Task: estimate the ML-r²SCAN result for orthorhombic La2Co2Mg (#71).
Answer: ratio of bulk modulus to shear modulus 2.80

Task: estimate the ML-r²SCAN result for orthorhombic YAu7Zn5 (#44).
Answer: ratio of bulk modulus to shear modulus 4.97

Task: estimate the ML-r²SCAN+rVV10 result for orthorhombic Fr2Pt3S4 (#69).
Answer: ratio of bulk modulus to shear modulus 2.51

Q: What does ML-r²SCAN+rVV10 give for C9H11FAs2O (P-1)?
A: The ratio of bulk modulus to shear modulus is 2.09.

Q: What does ML-r²SCAN give for orthorhombic Ba2Sr3Ca5Si5 (#63)?
A: The ratio of bulk modulus to shear modulus is 1.48.

Task: estimate the ML-r²SCAN+rVV10 result for C6H6MgCl2N4 (P21/c).
Answer: ratio of bulk modulus to shear modulus 2.38

Task: estimate the ML-r²SCAN+rVV10 result for monoclinic Cs3Cu3Ta2S8 (#5).
Answer: ratio of bulk modulus to shear modulus 1.94

Task: estimate the ML-r²SCAN result for monoclinic Sr2Ti2SnO8 (#12).
Answer: ratio of bulk modulus to shear modulus 2.67

Q: What does ML-r²SCAN give for monoclinic Mg6Zn5 (#12)?
A: The ratio of bulk modulus to shear modulus is 1.93.

Task: estimate the ML-r²SCAN result for rhombohedral ZnGaN2 (#160).
Answer: ratio of bulk modulus to shear modulus 2.70

Q: What does ML-r²SCAN give for tetragonal Ti4Al2SiNi2GePt2 (#99)?
A: The ratio of bulk modulus to shear modulus is 2.15.

Q: What does ML-r²SCAN+rVV10 give for hexagonal RbBeAs (#194)?
A: The ratio of bulk modulus to shear modulus is 1.34.

Q: What does ML-r²SCAN+rVV10 give for monoclinic Ca3Mg3Si2Sn4P12 (#15)?
A: The ratio of bulk modulus to shear modulus is 1.92.

Task: estimate the ML-r²SCAN result for tetragonal Mg2CuFeO3Se (#129).
Answer: ratio of bulk modulus to shear modulus 2.01

Task: estimate the ML-r²SCAN result for rhombohedral Y3Co3NbN8 (#166).
Answer: ratio of bulk modulus to shear modulus 1.74

Task: estimate the ML-r²SCAN result for cubic AlAg4S8 (#216).
Answer: ratio of bulk modulus to shear modulus 3.91

Q: What does ML-r²SCAN+rVV10 give for orthorhombic Cu4SiS5 (#59)?
A: The ratio of bulk modulus to shear modulus is 2.86.

Task: estimate the ML-r²SCAN result for monoclinic Pr3Si2O7Cl3 (#4).
Answer: ratio of bulk modulus to shear modulus 1.90

Task: estimate the ML-r²SCAN+rVV10 result for monoclinic TlAl5P6 (#11).
Answer: ratio of bulk modulus to shear modulus 1.98

Q: What does ML-r²SCAN give for tetragonal La2RhIrAs2O2 (#115)?
A: The ratio of bulk modulus to shear modulus is 2.23.

Q: What does ML-r²SCAN give for tetragonal MoZn2Pt3 (#123)?
A: The ratio of bulk modulus to shear modulus is 2.31.

Q: What does ML-r²SCAN give for ScGe3P2Pb2O2 (R-3m)?
A: The ratio of bulk modulus to shear modulus is 1.81.

Q: What does ML-r²SCAN give for tetragonal Sc2Ti2O5S2 (#139)?
A: The ratio of bulk modulus to shear modulus is 2.31.

Q: What does ML-r²SCAN give for tetragonal TaNb4Ge3 (#140)?
A: The ratio of bulk modulus to shear modulus is 1.85.